Estimates for ideal, clean interfaces

Zr(0001) on Y-ended YB2(11−21) (aluminium diboride structure) by estimated r2SCAN+rVV10 (remark: this method has passed no lab check, and failed one on pairs that react) => work of separation 2.49 J/m²
R-3m PtTe(0001) on Fm-3m SrF2(111) by estimated r2SCAN+rVV10 (remark: this method failed a lab check: work of separation) => work of separation 0.34 J/m²
orthorhombic ThSe2(101)/tetragonal Sm2O2Te(101) interface by estimated r2SCAN+rVV10 => work of separation 0.55 J/m²
rhombohedral MgB9N(10-11)/trigonal La2O2S(0001) interface by estimated r2SCAN+rVV10 => work of separation 1.81 J/m²
cubic CsPbF3(110)/trigonal CaIr2P2(10-10) interface by estimated r2SCAN+rVV10 => work of separation 0.95 J/m²
Pm-3m TbHg(111) on Cmc21 MoP2(111) by estimated r2SCAN+rVV10 => work of separation 2.73 J/m²
cubic TmAu(111)/hexagonal AuSn(10-10) interface by estimated r2SCAN+rVV10 => work of separation 2.3 J/m²
B2 ErMg(100)/rhombohedral KPrO2(10-14) interface by estimated r2SCAN+rVV10 (remark: this method failed a lab check: work of separation) => work of separation 1.27 J/m²
hexagonal MoN(10-10)/orthorhombic BaTiO3(100) interface by estimated r2SCAN+rVV10 (remark: this method failed a lab check: work of separation) => work of separation 2.3 J/m²
L12 Ni3Si(111)/cubic CuI(111)A interface by estimated r2SCAN+rVV10 (remark: this method failed a lab check: work of separation) => work of separation 1.07 J/m²
trigonal BaMg2Bi2(0001)/rhombohedral KPrS2(10-14) interface by estimated r2SCAN+rVV10 => work of separation 0.66 J/m²
Pb(111)/β-silicon nitride-type Si3N4(0001) stack by estimated r2SCAN+rVV10 (remark: this method failed its lab check) => work of separation 0.7 J/m²
orthorhombic HfTe5(010)/α-Ti3AlC2(0001) interface by estimated r2SCAN+rVV10 => work of separation 2.34 J/m²
orthorhombic YCuS2(101)/cubic Xe(111) interface by estimated r2SCAN+rVV10 => work of separation 0.22 J/m²
F-43m CdS(110) on R-3m SrZrN2(10-14) by estimated r2SCAN+rVV10 => work of separation 0.82 J/m²
orthorhombic SiSe2(110)/tetragonal InGaP2(001) [zincblende (100)] interface by estimated r2SCAN+rVV10 => work of separation 0.28 J/m²
orthorhombic Y3Ge5(010)/tetragonal Nb3B2(111) interface by estimated r2SCAN+rVV10 => work of separation 3.06 J/m²
fcc Pt(111)/monoclinic Te2O5(001) interface by estimated r2SCAN+rVV10 (remark: this method failed a lab check: work of separation) => work of separation 1.16 J/m²
hexagonal CdS(10-10)/cubic CaS(100) interface by estimated r2SCAN+rVV10 => work of separation 0.55 J/m²
orthorhombic HfSi2(001)/monoclinic CoGe(100) interface by estimated r2SCAN+rVV10 => work of separation 3.04 J/m²
orthorhombic La2TiO5(001)/cubic CeO2(110) interface by estimated r2SCAN+rVV10 => work of separation 2.24 J/m²
rhombohedral RbSmO2(10-14)/rhombohedral B6As(01-12) interface by estimated r2SCAN+rVV10 => work of separation 1.15 J/m²
trigonal Ta2C(01-11)/tetragonal BaZrN2(001) interface by estimated r2SCAN+rVV10 (remark: this method failed a lab check: work of separation) => work of separation 1.15 J/m²
cubic CoSi(110)/γ-Sr2GeSe4(010) interface by estimated r2SCAN+rVV10 (remark: this method failed a lab check: work of separation) => work of separation 0.82 J/m²